Estimated by a model fitted to DFT

{"formula": "bixbyite Sc2O3", "case": "Mg_Sc-Mo_Sc complex", "xc": "ML-predicted HSE06", "association energy for Mg_Sc(-1) + Mo_Sc(0) → Mg_Sc–Mo_Sc(-1) [eV]": 0.08}
{"formula": "rutile SnO2", "sg": "P42/mnm", "case": "complex of P at a Sn site and a vacant Sn site", "xc": "estimated HSE06", "binding energy with the Fermi level at the valence band's top [eV]": 1.31}
{"formula": "C", "sg": "Fd-3m", "case": "As on C's site next to H on C's site", "xc": "estimated HSE06", "neutral binding energy [eV]": 8.81}
{"formula": "α-quartz SiO2", "case": "substitutional Se on the O sublattice next to the O vacancy", "xc": "ML-predicted HSE06", "binding energy of the -1 complex [eV]": 1.01}
{"formula": "monoclinic HfO2", "case": "Lu on Hf's site next to O on Hf's site", "xc": "surrogate HSE06", "binding energy of the pair in charge state -3 [eV]": 0.14}
{"formula": "B4 ZnO", "case": "Ge_Zn substitutional defect in the first coordination shell of a single As atom replacing O", "xc": "surrogate HSE06", "binding energy (positive if they attract) (As_O(0) + Ge_Zn(+2) → As_O–Ge_Zn(+2)) [eV]": 0.68}
{"formula": "aluminum nitride (AlN)", "case": "titanium dopant on an aluminum site paired with vanadium in an interstitial position", "xc": "surrogate HSE06", "binding energy of the complex (isolated defects minus complex) for (Ti_Al–vanadium_i)^- from Ti_Al^- + vanadium_i^0 [eV]": 1.3}
{"formula": "β-SiC", "case": "vacant C site next to a vanadium interstitial", "xc": "ML-predicted HSE", "pair binding energy for neutral pair from neutral constituents (positive means attraction) [eV]": 3.16}